The numbers that follow are not calculations or measurements: all are machine-learned estimates of what the specified method would give. Some random noise has been added.

The value we adopt for the ML-estimated r2SCAN meta-GGA interfacial work of separation (both surfaces relaxed, impurity retained by the one that binds it more strongly) of the CoAl(110)-on-MoB2(01-12) interface carrying 1.2e15 atoms/cm² of H (remark: not checked against measurements) is about 1.69 J/m².
Evaluating the relaxed film-substrate work of separation for an interface holding C at an areal density of 5.8 nm^-2 between Cu(111) and N-terminated tungsten carbide-type TaN(0001) (remark: not checked against measurements) with ML-estimated r2SCAN meta-GGA gives about 2.49 J/m².
In the ML-estimated r2SCAN meta-GGA description of the Co(0001)/Si2N2O(110) boundary decorated with Mn at an areal density of 5.3 nm^-2 (remark: not checked against measurements), the work of adhesion (energy per area to part the interface into relaxed surfaces, leaving the impurity where the energy is lower) is 2.10 J/m².
Applied to the Co(0001)/MoSi2(001) interface with C at 6.5 atoms per nm² (remark: this method has passed no lab check, and failed one on pairs that react), ML-estimated r2SCAN+rVV10 gives the work of adhesion (energy per area to part the interface into relaxed surfaces, leaving the impurity where the energy is lower) as 3.4 J/m².
In this work, the relaxed separation energy per unit area for Ag(001) bonded to MoB2(10-14) with 3/4 ML of Al in between (remark: this method has passed no lab check, and failed one on pairs that react) at the ML-estimated r2SCAN+rVV10 level is about 2.5 J/m².
The ML-estimated r2SCAN meta-GGA data give the relaxed work of separation (impurity left on the energetically preferred surface) for a film of Ir(111) on CaSnO3(001) with B at a coverage of 1/3 ML at the interface (remark: not checked against measurements) as 2.3 J/m².
System: the In(101)/Al-terminated AlB2(0001) interface with F at 5.7 atoms per nm² (remark: not checked against measurements); functional: ML-estimated r2SCAN meta-GGA; impurity-modified work of separation: 0.44 J/m².
For the interface between W(110) and CaZrO3(001) containing S at a coverage of 1/2 ML (remark: this method failed a lab check: a work of adhesion's change between two substrates), the relaxed film-substrate work of separation at the ML-estimated r2SCAN+rVV10 level of theory is about 0.4 J/m².
ML-estimated r2SCAN+rVV10 relaxed separation work (lower of the values for leaving the impurity on the film or on the substrate) for Cu(111) in contact with Sr-terminated SrMoO3(001) across an interface containing F at a dose of 5.1e14 cm^-2 (remark: this method has passed no lab check, and failed one on pairs that react): 0.9 J/m².
With ML-estimated r2SCAN meta-GGA, the work of separation (relaxed separated slabs minus the joined interface, per unit area, with the impurity on its preferred side) for MoO2(010) covered first with 1.1e15 B atoms per square centimetre and then with Sn(100) (remark: not checked against measurements) is about 0.0 J/m².
What does ML-estimated r2SCAN meta-GGA give for the relaxed work of adhesion of Cr(110) on LaOBr(001) with a sheet density of 8.7e14 N atoms per cm² trapped beneath the film (remark: not checked against measurements)? 0.1 J/m².
Checked the ML-estimated r2SCAN+rVV10 relaxed separation work (lower of the values for leaving the impurity on the film or on the substrate) for Sc(0001) on MgAl2O4(001) with F at 7.7 atoms per nm² between them (remark: this method failed a lab check: a work of adhesion's change between two substrates) and got 0.4 J/m².
Within ML-estimated r2SCAN meta-GGA, the separation energy per unit area (after relaxation, impurity kept on the side that minimizes the energy) for a layer of W(110) on a substrate of α-cristobalite-type SiO2(101) with Cl at a dose of 9.8e14 cm^-2 sandwiched between them (remark: not checked against measurements) comes to 0.1 J/m².
For an overlayer of Ag(111) on OsO2(101) with 1/2 ML of Cr at the buried interface (remark: not checked against measurements), ML-estimated r2SCAN meta-GGA gives the relaxed work of separation (cost per unit area of detaching the film, with the impurity on the more favourable face) as about 1.2 J/m².
The work of separation obtained with ML-estimated r2SCAN+rVV10 for In(101) in contact with polar orthorhombic hafnia-type ZrO2(210) across an interface containing a sheet density of 1.3e15 S atoms per cm² (remark: this method failed a lab check: a work of adhesion's change between two substrates) is 0.8 J/m².
